Neural-network predictions for real and hypothetical materials (not first-principles results)

Task: estimate the ML-r2SCAN result for HfZnZr4 in P4/mmm (remark: without LO-TO splitting).
Answer: ω_max(Γ) 192 cm^-1

Q: What does ML-r2SCAN+rVV10 give for a film of RuB2(110) on Pd2Ge(10-10) (remark: this method failed a lab check)?
A: The work of separation per unit area is 3.10 J m⁻².

Q: What does ML-r2SCAN, quasi-harmonic to first order give for O3SrZn in Pm-3m?
A: The r2SCAN-calculated average linear thermal expansivity at room temperature is 16.5 ×10⁻⁶ K⁻¹.

Task: estimate the ML-r2SCAN+rVV10 result for a neutral gallium-site vacancy in Ga4Sb2SnTe in I-42m (Ga-rich).
Answer: defect formation enthalpy ΔH_f 1.70 eV